Estimates for ideal, clean interfaces

Pm-3m AuZn(110) deposited on P4/mmm NbIr(101) by surrogate r2SCAN+rVV10 => work of separation 3.21 J/m²
Cmcm ZrSi₂(021) deposited on Fm-3m Al(110) by surrogate r2SCAN+rVV10 => work of separation 2.08 J/m²
Fm-3m BaF2(111) on R-3 MgTiO3(0001) by surrogate r2SCAN+rVV10 => work of separation 0.76 J/m²
Pm-3m HoHg(100) deposited on Fd-3m MgSc₂S₄(100) by surrogate r2SCAN+rVV10 (remark: this method failed a lab check: work of separation) => work of separation 2.15 J/m²
Pm-3m SrMg(100) deposited on Fd-3m Ge(110) by surrogate r2SCAN+rVV10 (remark: this method failed a lab check: work of separation) => work of separation 1.98 J/m²
C2/m NbSb₂(10-1) deposited on P6₃/mmc MoTe₂(0001) by surrogate r2SCAN+rVV10 (remark: this method failed a lab check: work of separation) => work of separation 0.35 J/m²
P63/mmc C(0001) on Pnma SrCaSn(001) by surrogate r2SCAN+rVV10 (remark: this method failed a lab check: work of separation) => work of separation 0.57 J/m²
Pm-3m TiIr₃(110) deposited on Pm-3m LaMg(111) by surrogate r2SCAN+rVV10 => work of separation 4.06 J/m²
P63/mmc Ti2GaN(0001) on R-3m CdCl2(0001) by surrogate r2SCAN+rVV10 (remark: this method failed a lab check: work of separation) => work of separation 1.89 J/m²
Pm-3m CuAu₃(110) deposited on P6₃/mmc Sm(0001) by surrogate r2SCAN+rVV10 => work of separation 3.34 J/m²
R-3c Cr₂O₃(01-12) deposited on R-3c InF₃(10-14) by surrogate r2SCAN+rVV10 => work of separation 1.63 J/m²
P6/mmm LaCu₂(10-11) deposited on P4/mmm MnPd(110) by surrogate r2SCAN+rVV10 => work of separation 2.58 J/m²
Fm-3m Ag(110) deposited on P-31m Ta₂N(10-10) by surrogate r2SCAN+rVV10 => work of separation 2.4 J/m²
P6₃/mmc InGaO₃(10-12) deposited on Pnnm RuSb₂(101) by surrogate r2SCAN+rVV10 => work of separation 1.42 J/m²
Pb(001) on MoC(10−10) (tungsten carbide structure) by surrogate r2SCAN+rVV10 (remark: this method has passed no lab check, and failed one on pairs that react) => work of separation 1.47 J/m²
Pt₃Sn(111) bonded to Y-terminated YB₂(11−21) by surrogate r2SCAN+rVV10 (remark: this method has passed no lab check, and failed one on pairs that react) => work of separation 3.13 J/m²
P6₃/mmc Nb₂AlC(0001) deposited on Pnma PbBr₂(001) by surrogate r2SCAN+rVV10 (remark: this method failed a lab check: work of separation) => work of separation 1.88 J/m²
P6₃/mmc PtSn(10-11) deposited on P-3m1 La₂O₃(0001) by surrogate r2SCAN+rVV10 (remark: this method failed a lab check: work of separation) => work of separation 1.02 J/m²
Pnma Mg₂SiO₄(100) deposited on P4₂/mnm MnF₂(100) by surrogate r2SCAN+rVV10 => work of separation 0.79 J/m²
Fm-3m LuN(100) deposited on I-42d SiO₂(001) by surrogate r2SCAN+rVV10 => work of separation 2.93 J/m²
R-3m Pt₃Te₄(0001) deposited on Fd-3m LaRh₂(111) by surrogate r2SCAN+rVV10 => work of separation 1.85 J/m²
P-4m2 Ga₂AsP(112) [zincblende (110)] deposited on F-43m SiGe(110) by surrogate r2SCAN+rVV10 => work of separation 2.5 J/m²
Fd-3m La₂Zr₂O₇(110) deposited on P-43m Cu₃VSe₄(110) by surrogate r2SCAN+rVV10 => work of separation 0.73 J/m²
P6₃/mmc Mg(0001) deposited on I4/mcm Ta₂Ni(110) by surrogate r2SCAN+rVV10 => work of separation 2.82 J/m²
P63/mcm Ti5Si3(10-10) on I-43d Bi4Si3O12(110) by surrogate r2SCAN+rVV10 (remark: this method failed a lab check: work of separation) => work of separation 3.04 J/m²
P-31c Ti₃O(0001) deposited on Pnnm CuSe₂(101) by surrogate r2SCAN+rVV10 => work of separation 4.37 J/m²
Pnma NiGe(101) on R-3m Sr2NBr(0001) by surrogate r2SCAN+rVV10 (remark: this method failed a lab check: work of separation) => work of separation 0.41 J/m²
Pnnm CrB₄(100) deposited on Pnnm FeAs₂(001) by surrogate r2SCAN+rVV10 (remark: this method failed a lab check: work of separation) => work of separation 4.29 J/m²
Im-3m Cs(100) on R-3 Ba2BiSbO6(01-12) by surrogate r2SCAN+rVV10 (remark: this method failed a lab check: work of separation) => work of separation 0.87 J/m²
Fm-3m HoTe(100) deposited on Pnma PtSi(011) by surrogate r2SCAN+rVV10 => work of separation 1.63 J/m²
Cmcm NbB(001) deposited on I4/m Ta₄N₅(100) by surrogate r2SCAN+rVV10 => work of separation 3.22 J/m²
P6₃mc Ru₇B₃(0001) deposited on P6₃/mmc BN(0001) by surrogate r2SCAN+rVV10 (remark: this method failed a lab check: work of separation) => work of separation 1.08 J/m²